# Estimates from a network trained on simulations for known or invented materials (not simulated directly)

ML-r²SCAN run on Cr2ZrS4 (C2/m) finished: bandwidth of spin-wave excitations = 153 meV